Properties predicted by machine learning (not simulated directly):

When CaPdSe3 (C2/m) is calculated with ML-r²SCAN, the intraband plasma frequency is 1.31 eV.

When LaGeOS2 (P4/nmm) is calculated with ML-r²SCAN, the intraband plasma frequency is 3.76 eV.

When La8CuGa2 (C2/m) is calculated with ML-r²SCAN, the intraband plasma frequency is 2.26 eV.

When MgTiPtCu (F-43m) is calculated with ML-r²SCAN, the intraband plasma frequency is 4.00 eV.

When La3Mg (I4/mmm) is calculated with ML-r²SCAN, the intraband plasma frequency is 3.33 eV.

When HfVMnCo (P4mm) is calculated with ML-r²SCAN, the intraband plasma frequency is 3.57 eV.

When Ti2RhSi2 (C2/m) is calculated with ML-r²SCAN, the intraband plasma frequency is 2.53 eV.

When ZrNiCuAl (P63mc) is calculated with ML-r²SCAN, the intraband plasma frequency is 3.32 eV.

We ran ML-r²SCAN on CaPd2Sn2 (P-6m2) and found that its intraband plasma frequency is 5.31 eV.

When Ta14VW (Fdd2) is calculated with ML-r²SCAN, the intraband plasma frequency is 4.79 eV.

We ran ML-r²SCAN on V9Sn4 (R-3m) and found that its intraband plasma frequency is 1.44 eV.

When YP (Fm-3m) is calculated with ML-r²SCAN, the intraband plasma frequency is 1.71 eV.

When Mn6AlGe (Cmmm) is calculated with ML-r²SCAN, the intraband plasma frequency is 2.91 eV.

When Rb3CaCe2S6 (C2/m) is calculated with ML-r2SCAN+rVV10, the intraband plasma frequency is 0.27 eV.

When Na3YPa2Te6 (Pmc21) is calculated with ML-r2SCAN+rVV10, the intraband plasma frequency is 0.65 eV.

We ran ML-r²SCAN on Co5Cr4Pd (P4/mmm) and found that its intraband plasma frequency is 3.47 eV.